ML-r2SCAN shifted to the HSE06 gap predicts that CdTi2O2(PO4)2 in P-1 has a Δn at 589 nm of 0.15.